{"formula": "orthorhombic HgCd₂S₃", "sg": "Fdd2", "case": "T/K = 300", "xc": "ML-r²SCAN", "frequency below which phonons contribute 90% of κ_L [cm-1]": 102}
{"formula": "La3Ga3Tl2PbO14", "sg": "P321", "case": "at 300 K", "xc": "ML-r²SCAN", "frequency below which phonons contribute 90% of κ_L [cm-1]": 298}
{"formula": "tetragonal NdTlTe₄", "sg": "P4/nbm", "case": "T/K = 300", "xc": "ML-r2SCAN+rVV10", "frequency below which phonons contribute 90% of κ_L [cm-1]": 97}
{"formula": "Mn6OF11", "sg": "C2", "case": "at 300 K", "xc": "ML-r2SCAN+U", "frequency below which phonons contribute 90% of κ_L [cm-1]": 182}